## CaAl$_2$O$_4$ (calcium monoaluminate) in Pnma, (100)-oriented surface, from the bulk band edges
ML-r²SCAN results
VBM depth below vacuum: 4.69 eV

## TeF$_4$ (tellurium(IV) fluoride) in P2$_1$2$_1$2$_1$, (010)-oriented surface, from the bulk band edges
ML-r2SCAN+rVV10 results
VBM depth below vacuum: 8.74 eV

## CuRhO2 in P63/mmc, (10-12) surface, from the bulk band edges
ML-HSE06 results
VBM depth below vacuum: 6.11 eV

## (100)-oriented GdCuOTe surface in P4/nmm, from the bulk band edges
ML-r²SCAN results
VBM depth below vacuum: 3.80 eV

## KVO2(SeO4)·3H2O in P21, (010) surface, from the bulk band edges
ML-r²SCAN results
VBM depth below vacuum: 7.36 eV

## SCr2(P2O7)2 in P-1, (10-2) surface, from the bulk band edges
ML-r2SCAN+U results
VBM depth below vacuum: 7.84 eV

## Rb$_2$ZnI$_4$ (rubidium tetraiodozincate) in P2$_1$/m, (101)-oriented surface, from the bulk band edges
ML-r2SCAN+rVV10 results
VBM depth below vacuum: 5.82 eV

## BeIn2SiS4 in P-1, (10-1) surface, from the bulk band edges
ML-HSE06 results
VBM depth below vacuum: 5.09 eV

## (11$\bar{1}$)-oriented Cs$_3$KNb$_4$Se$_4$O$_8$ surface in P2$_1$/m, from the bulk band edges
ML-r²SCAN results
VBM depth below vacuum: 4.67 eV

## ZnGa$_2$O$_4$ (zinc gallium oxide) in P4$_1$22, (101)-oriented surface, from the bulk band edges
ML-HSE06 results
VBM depth below vacuum: 7.17 eV

## CuGaSiTe4 in P1, (-112) surface, from the bulk band edges
ML-HSE06 results
VBM depth below vacuum: 5.46 eV

## (110)-oriented Ac$_3$Pb$_2$S$_8$Br surface in C2/c, from the bulk band edges
ML-HSE06 results
VBM depth below vacuum: 6.18 eV

## LiAlSiO4 in I-4, (105) surface, from the bulk band edges
ML-HSE06 results
VBM depth below vacuum: 9.40 eV

## MgUB2O7 in Pbcm, (100) surface, from the bulk band edges
ML-HSE06 results
VBM depth below vacuum: 8.58 eV

## (001)-oriented MnCoTeO$_6$ surface in P2$_1$2$_1$2, from the bulk band edges
ML-r2SCAN+U+rVV10 results
VBM depth below vacuum: 7.43 eV

## (100)-oriented Sr$_2$PdF$_4$ surface in Pnma, from the bulk band edges
ML-HSE06 results
VBM depth below vacuum: 5.11 eV

## (01$\bar{1}$2)-oriented YFeO$_2$ surface in R$\bar{3}$m, from the bulk band edges
ML-HSE06 results
VBM depth below vacuum: 3.98 eV

## (010)-oriented CeZr$_{11}$O$_{24}$ surface in Cm, from the bulk band edges
ML-r²SCAN results
VBM depth below vacuum: 6.60 eV

## SrTi3(BO3)4 in C2, (001) surface, from the bulk band edges
ML-HSE06 results
VBM depth below vacuum: 3.75 eV

## RbCdCl$_3$ (rubidium cadmium trichloride) in Pnma, (210)-oriented surface, from the bulk band edges
ML-HSE06 results
VBM depth below vacuum: 7.96 eV

## Ca3Ge2B6O16 in P-1, (100) surface, from the bulk band edges
ML-HSE06 results
VBM depth below vacuum: 8.12 eV

## (021)-oriented CsLu$_2$CuSe$_4$ surface in Cmcm, from the bulk band edges
ML-HSE06 results
VBM depth below vacuum: 4.64 eV

## CaZnSi7Ge2 in P21, (001) surface, from the bulk band edges
ML-HSE06 results
VBM depth below vacuum: 4.17 eV

## (011)-oriented ordered Sn$_{0.5}$Ge$_{0.5}$O$_2$ surface in Pbcn, from the bulk band edges
ML-r2SCAN+U results
VBM depth below vacuum: 8.35 eV